Rough figures, taken from calculations and perturbed at random.

Entry for rhombohedral AgInO2(01-12) grown on hexagonal ScAl3C3(10-14): approximate r2SCAN+rVV10 with HSE06 band edges conduction offset (film less substrate) = about -0.6 eV.
The work of separation obtained with approximate r2SCAN+rVV10 for cubic LaSn3(110)/orthorhombic perovskite YScO3(001) (remark: this method failed a lab check: work of separation) is about 0.9 J/m².
The approximate hybrid DFT (HSE06) prediction for the metastable transition level below conduction band (0/-1) of Na on the Mg site paired with the H interstitial in magnesium oxide (MgO) is 0.53 eV.
For a substitutional Al atom paired with a substitutional Sn atom in silicon (Si) (remark: Al_Si–Sn_Si(+1) may not be converged; Al_Si–Sn_Si(0) may not be converged; at or just beyond a band edge in HSE06), approximate hybrid DFT (HSE06) gives the transition level above valence band (+1/0) as about 0.0 eV.
If you need the electron barrier from the lower sheet into the upper for Mo0.75W0.25Te2 on MoSTe, approximate r2SCAN+rVV10 with HSE06 band edges gives about -0.55 eV.
For Cl (interstitial) at the boundary between the Si0.5Ge0.5 layer and the underlying Si(110) (1.19×10¹⁴ per cm²) (remark: the alloy is an ordered stand-in), approximate DFT (r2SCAN) gives the segregation energy (from the interior of Si0.5Ge0.5) as about -0.01 eV.
In the approximate DFT (r2SCAN) description of Sn on the Si site paired with the H interstitial in α-quartz silica (P3_221, No. 154), the transition level above valence band (+1/0) is about 3.71 eV.
For the shift of the electron barrier for P for Si in plane 3 (site 1, with 4 Si as neighbours) at a contact of amorphous Ti0.33Si0.67 on Si, sample 3, the approximate r2SCAN (VASP, unrelaxed, k points: 2) value is about -0.9 eV.
Method: approximate hybrid DFT (HSE06); property: binding energy (positive if they attract) (between neutral defects); structure: a substitutional C atom paired with the C interstitial in silicon (Si); value: about 1.93 eV.
Density functional theory with approximate hybrid DFT (HSE06) puts the migration barrier (within the (0 0 1) plane) for migration of the In interstitial in hexagonal lanthanum oxide (P-3m1, No. 164, 3+ charge state) (remark: The lowest form's or the saddle's largest moves, in the smaller cell and then in HSE06, add up to over 0.8 Å, so HSE06's value is less sure) at 0.65 eV.
Based on approximate r2SCAN+rVV10 with HSE06 band edges, the hole barrier from the lower sheet into the upper for 1L-CF/1L-CdI2 (remark: this method failed a lab check: barrier for holes) is estimated at 2.4 eV.
In the case of F on the O site paired with the H interstitial in monoclinic zirconia (P2_1/c, No. 14), the transition level above valence band (+2/0) from approximate hybrid DFT (HSE06) is 3.59 eV.
With the approximate HSE06 (VASP, unrelaxed) functional, the segregation energy from the bulk for the sulfur impurity occupying silicon site 8 in plane 4, surrounded by 4 Si, at an amorphous Ti0.50Si0.50 contact on silicon (wide sample 9) works out to about -0.42 eV.
With the approximate DFT (r2SCAN) functional, the lowest energy found relative to the nearest pair (charge +1, 2.52 Å apart) for a substitutional Al atom paired with a substitutional O atom in cubic diamond (carbon) works out to 3.30 eV.
For a system consisting of Al on the Ga site paired with N on the O site in monoclinic gallium oxide, the approximate hybrid DFT (HSE06) binding energy (positive if they attract) (between neutral defects) is about -0.18 eV.
The approximate r2SCAN+rVV10 value of the work of separation for monoclinic TaSb2(20-1)/tetragonal Zr2Si(211) is about 2.35 J/m².
